Estimates, from a fitted model

For each compound: ML-estimated atomic volume [Å³]; ML-estimated Debye temperature Θ_D [kelvin]; ML-estimated linear thermal expansion coefficient [10⁻⁶ K⁻¹]
Cl2 Nd2 O13 S4 | 14.71 320 17.0
Sm₀.₁₆Ti₁.₈₄Sb | 19.25 290 11.6
Cu2 Pr1 Sb1 | 19.88 260 15.9
KZrLiF7 | 13.62 320 25.0
Hg3Zn3TeP2O14 | 12.99 290 8.5
LiCO | 10.17 490 24.2
C2/c PCl6O8 | 18.94 200 36.0
Cl15 Hf3 N3 O4 W3 (P1̄) | 24.3 160 19.6
Cu1 Lu1 Mo2 O8 | 13.11 340 8.2
Cr1 Cu2 O6 Sb1 | 10.45 510 8.1
As3 K1 Si2 | 25.6 240 18.2
Ba3 Ga2 Ge2 | 31.4 210 16.5
Ba2 Ca1 O12 S3 | 13.83 350 18.4
Br12 In1 V6 | 25.7 180 23.1
Ag₂H₃C₁₁ | 11.62 280 25.1
Ca2 K1 P15 | 22.4 320 13.6
F6 Mn1 Zn1 | 11.90 380 18.3
Li1 P3 S12 Zr2 | 23.4 250 13.9
Bi1 H9 N1 Na1 O10 Se2 | 11.04 280 25.0
Li2 O7 V2 Zn1 | 12.08 440 13.3
Gd1 P12 Rh4 | 15.65 480 7.4
Li2 Si1 Te4 Zn1 | 28.3 190 12.6
Fm3̄m SrFeSb₆H₂C₆ | 19.81 230 15.3
Rh1 Sb1 Se1 | 19.59 330 8.9